Estimated by a model fitted to DFT

{"compound": "Si2N2O", "space_group": "Cmc21", "system": "Al on Si's site next to Ge on Si's site", "method": "ML-estimated HSE06", "Eb (isolated defects minus complex) for Al_{Si} (q = -1) + Ge_{Si} (q = 0) ⇌ (Al_{Si}–Ge_{Si}) (q = -1) [eV]": 0.04}
{"compound": "4H-silicon carbide", "space_group": "P6₃mc", "system": "Cl_{C}–O_{C} pair", "method": "surrogate HSE06", "Eb (isolated defects minus complex) for Cl_{C} (q = +2) + O_{C} (q = +1) ⇌ (Cl_{C}–O_{C}) (q = +3) [eV]": 0.76}
{"compound": "monoclinic HfO2", "space_group": "P21/c", "system": "In on Hf's site next to Y on Hf's site", "method": "ML-HSE06", "Eb (isolated defects minus complex) for Fermi level in the middle of the gap [eV]": -0.15}
{"compound": "hafnon (hafnium silicate)", "system": "Sb_{Hf}–Vac_{O} pair", "method": "surrogate HSE06", "Eb (isolated defects minus complex) for neutral pair from neutral constituents [eV]": 1.63}
{"compound": "diamond cubic silicon", "space_group": "Fd3̄m", "system": "Crᵢ–Mnᵢ pair", "method": "surrogate HSE06", "Eb (isolated defects minus complex) for neutral pair from neutral constituents [eV]": 0.93}
{"compound": "rutile titanium dioxide", "system": "Mn_{Ti}–Vac_{O} pair", "method": "ML-predicted HSE06", "Eb (isolated defects minus complex) for Mn_{Ti} (q = +2) + Vac_{O} (q = +2) ⇌ (Mn_{Ti}–Vac_{O}) (q = +4) [eV]": 0.01}
{"compound": "bixbyite indium oxide", "system": "Hf_{In}–P_{O} pair", "method": "surrogate HSE06", "Eb (isolated defects minus complex) for Hf_{In} (q = +1) + P_{O} (q = +5) ⇌ (Hf_{In}–P_{O}) (q = +6) [eV]": -1.62}
{"compound": "2H-aluminum nitride", "system": "Mn_{Al}–Vac_{Al} pair", "method": "ML-HSE06", "Eb (isolated defects minus complex) for Mn_{Al} (q = -1) + Vac_{Al} (q = -3) ⇌ (Mn_{Al}–Vac_{Al}) (q = -4) [eV]": -1.37}